| Compound | Theory | Remark | Formation energy [eV/atom] |
|---|---|---|---|
| amorphous Ti79Ga11Sn10 oxide | ML-r2SCAN+rVV10 | a learned potential made the glass | -3.04 |
| amorphous silicon-nitrogen-oxygen-hydrogen (53 at.% Si, 17 at.% N, 10 at.% O and 20 at.% H, 2.481 g/cm3) | ML-r2SCAN+rVV10 | a learned potential made the glass | -0.56 |
| amorphous In40Sn36Ga24 oxide | ML-r2SCAN+rVV10 | a learned potential made the glass | -1.82 |
| amorphous P17.3Hf9.4Si8O39.8N25.5 | ML-r2SCAN+rVV10 | a learned potential made the glass | -2.15 |
| amorphous Si17.9Al13.5Y5.1O63.6 | ML-r2SCAN+rVV10 | a learned potential made the glass | -3.17 |
| amorphous aluminum-boron-nitrogen (52 at.% Al, 32 at.% B and 16 at.% N, 2.968 g/cm3) | ML-r2SCAN+rVV10 | a learned potential made the glass | -0.15 |
| amorphous IGTO (In:Ga:Sn = 56:22:22) | ML-r2SCAN+rVV10 | a learned potential made the glass | -1.82 |
| amorphous Ta19.5Ti6.9Zr3.6O69.9 | ML-r2SCAN+rVV10 | a learned potential made the glass | -3.15 |
| amorphous gallium-bismuth-germanium-tellurium (23 at.% Ga, 8 at.% Bi, 10 at.% Ge and 59 at.% Te) | ML-r2SCAN+rVV10 | a learned potential made the glass | -0.16 |
| amorphous Y38.9Sc2.9O48.8N9.3 | ML-r2SCAN+rVV10 | a learned potential made the glass | -3.41 |
| amorphous Ca44.2Si3.8O51.9 | ML-r2SCAN+rVV10 | a learned potential made the glass | -3.05 |
| amorphous nickel-yttrium-titanium (74 at.% Ni, 22 at.% Y and 4 at.% Ti) | ML-DFT-r2SCAN | a learned potential made the glass | -0.22 |
| amorphous zirconium-boron-nitrogen (60 at.% Zr, 19 at.% B and 21 at.% N) | ML-DFT-r2SCAN | a learned potential made the glass | -0.81 |
| amorphous germanium-tellurium-selenium-sulfur (41 at.% Ge, 19 at.% Te, 5 at.% Se and 35 at.% S) | ML-r2SCAN+rVV10 | a learned potential made the glass | -0.13 |
| amorphous Ba14.1Ge14.1Si9.9O62 | ML-r2SCAN+rVV10 | a learned potential made the glass | -2.64 |
| amorphous titanium-selenium-sulfur (35 at.% Ti, 39 at.% Se and 26 at.% S) | ML-r2SCAN+rVV10 | a learned potential made the glass | -1.19 |
| amorphous boron-carbon-nitrogen (82 at.% B, 12 at.% C and 6 at.% N, 2.372 g/cm3) | ML-r2SCAN+rVV10 | a learned potential made the glass | 0.13 |
| amorphous La65N35 | ML-DFT-r2SCAN | a learned potential made the glass | -0.97 |
| amorphous zinc-arsenic-selenium (13 at.% Zn, 42 at.% As and 45 at.% Se) | ML-r2SCAN+rVV10 | a learned potential made the glass | -0.14 |
| amorphous Y68Zr32 oxide | ML-r2SCAN+rVV10 | a learned potential made the glass | -3.77 |
| amorphous Si29Ta28Y24La19 oxide | ML-r2SCAN+rVV10 | a learned potential made the glass | -3.37 |
| amorphous Fe85Co8Nb4P3 | ML-DFT-r2SCAN | a learned potential made the glass | 0.08 |
| amorphous cobalt-tungsten-boron-carbon (56 at.% Co, 5 at.% W, 33 at.% B and 6 at.% C) | ML-DFT-r2SCAN | a learned potential made the glass | 0.05 |
| amorphous titanium-gallium-arsenic-selenium (46 at.% Ti, 14 at.% Ga, 11 at.% As and 29 at.% Se) | ML-r2SCAN+rVV10 | a learned potential made the glass | -0.76 |